Machine-learning estimates, not calculations

| formula | theory | remark | result |
|---|---|---|---|
| CdTe(110) [F-43m] covered by VFeSb(110) [F-43m] | ML-predicted r2SCAN+rVV10 | - | work of separation per unit area 1.32 J m⁻² |
| HfPdSn(100) [F-43m] covered by CoGe(100) [C2/m] | ML-predicted r2SCAN+rVV10 | this method failed a lab check: work of separation | work of separation per unit area 2.73 J m⁻² |
| La(111) coating on Zr-ended SrZrO3(101) | ML-predicted r2SCAN+rVV10 | this method failed a lab check: a work of adhesion's change between two substrates | interface separation energy 1.71 J m⁻² |
| ZrO2(110) [Pca21] covered by YAlO3(001) [Pnma] | ML-predicted r2SCAN+rVV10 | - | work of separation per unit area 2.41 J m⁻² |